Estimates for ideal, clean interfaces

According to ML-estimated r²SCAN+rVV10, Fm-3m NiO(100) on Fd-3m Ge(100) has a work of separation of 0.83 J/m².
At the ML-estimated r²SCAN+rVV10 level, a film of Ti3SiC2 (0001) (P6_3/mmc) on Bi2S3 (100) (Pnma) (remark: this method failed a lab check: work of separation) shows a work of separation of 3.14 J/m².
According to ML-estimated r²SCAN+rVV10, a film of FeCo (110) (Pm-3m) on Nb5Si3 (100) (I4/mcm) has a work of separation of 4.11 J/m².
According to ML-estimated r²SCAN+rVV10, Im-3m Ta(111) on Pm-3m PrCd(111) has a work of separation of 2.84 J/m².
According to ML-estimated r²SCAN+rVV10, a film of Au (111) (Fm-3m) on Li3As (0001) (P6_3/mmc) (remark: this method failed a lab check: work of separation) has a work of separation of 1.16 J/m².
At the ML-estimated r²SCAN+rVV10 level, I4/mmm ZrH2(101) on P63/mmc Ti2AlN(0001) shows a work of separation of 3.28 J/m².
According to ML-estimated r²SCAN+rVV10, a film of VN (100) (Fm-3m) on BaTe (100) (Fm-3m) (remark: this method failed a lab check: work of separation) has a work of separation of 0.63 J/m².
At the ML-estimated r²SCAN+rVV10 level, Pm-3m Ti3AlN(100) on Pm-3m HoHg(100) shows a work of separation of 2.68 J/m².
According to ML-estimated r²SCAN+rVV10, P213 PtAl(111) on Fm-3m CeO2(111) (remark: this method failed a lab check: work of separation) has a work of separation of 1.79 J/m².
At the ML-estimated r²SCAN+rVV10 level, a film of ThRh3 (100) (Pm-3m) on CsBr (100) (Pm-3m) (remark: this method failed a lab check: work of separation) shows a work of separation of 1.08 J/m².
According to ML-estimated r²SCAN+rVV10, a film of Ni3P (100) (I-4) on SnF3 (100) (Fm-3m) (remark: this method failed a lab check: work of separation) has a work of separation of 0.8 J/m².
According to ML-estimated r²SCAN+rVV10, P-6m2 ZrTe(11-20) on P63/mcm Sc5Ge3(0001) has a work of separation of 1.98 J/m².
At the ML-estimated r²SCAN+rVV10 level, I-42m Cu2CdGeSe4(001) on Pm-3m KMgF3(100) shows a work of separation of 0.38 J/m².
At the ML-estimated r²SCAN+rVV10 level, Fm-3m Na2Se(110) on Fm-3m RbCl(100) shows a work of separation of 0.39 J/m².
At the ML-estimated r²SCAN+rVV10 level, a film of ZrSiSe (001) (P4/nmm) on Au (110) (Fm-3m) shows a work of separation of 0.89 J/m².
At the ML-estimated r²SCAN+rVV10 level, P63/mmc Ta2AlC(0001) on P63/mmc Cd(0001) shows a work of separation of 3.43 J/m².